Machine-learning estimates for materials that may not exist.

With ML-DFT (r2SCAN), we obtain for Hf4InN3 in P63/mmc, No. 194 a bulk resistivity at room temperature of 44.5 uOhm cm.
Calculations on HfK4Te4 in P-1, No. 2 with ML-DFT (r2SCAN) yield a predicted energy band gap of 2.61 eV.
Calculations on an oxygen vacancy (VO) in CaO4Ra3 in Cmmm, No. 65 with ML-hybrid DFT (HSE06) (remark: further charges may be stable) yield a trap level Et − Ev (0/+) of 3.17 eV.
With ML-hybrid DFT (HSE06), we obtain for amorphous Ge16Ga14As8S37Te25 (remark: a learned potential made the glass) a predicted band gap excluding tail states of 1.83 eV.